The material of interest, Sr2Co0.72Fe0.28Te0.89O6, has an ML-estimated rigidity of 51 GPa.
The material of interest, cubic Al-Ga-Co-W compound Al0.768Ga0.032Co6.32W0.88 (Pm-3m, #221), has an ML-estimated rigidity of 102 GPa.